Surrogate-model predictions

Ag(100) on a TiW(110) [bcc (110)] substrate
functional: estimated r²SCAN+rVV10
ideal work of separation: 3 J m⁻²

MoN(112̄0) on an YB₆(111) substrate
functional: estimated r²SCAN+rVV10
ideal work of separation: 2.9 J m⁻²

Ta₂GaC(0001) on a FePd(101) substrate
functional: estimated r²SCAN+rVV10
ideal work of separation: 4.8 J m⁻²

Th(110) on a Gd₂Ti₂O₇(110) substrate
functional: estimated r²SCAN+rVV10
remark: this method failed a lab check: work of separation
ideal work of separation: 2.5 J m⁻²

LaPb₃(110) on a NiSi(001) substrate
functional: estimated r²SCAN+rVV10
ideal work of separation: 2.2 J m⁻²

Cu₃Au(110) on a CuInSe₂(101) substrate
functional: estimated r²SCAN+rVV10
remark: this method failed a lab check: work of separation
ideal work of separation: 1.4 J m⁻²

CaCl₂(010) on a PrOCl(001) substrate
functional: estimated r²SCAN+rVV10
ideal work of separation: 0.5 J m⁻²

HoMg(100) on a Cu₃Al(001) substrate
functional: estimated r²SCAN+rVV10
ideal work of separation: 2.8 J m⁻²